Neural-network predictions for known or invented materials

We ran ML-r2SCAN on Ta4In2Ag2Sn4Ge3C2 (space group P4mm, #99) and found that its predicted band-gap energy is 0.00 eV.
We ran ML-revTPSS on Hf3Zr36TiIn8 (space group I4mm, #107) and found that its predicted band-gap energy is 0.00 eV.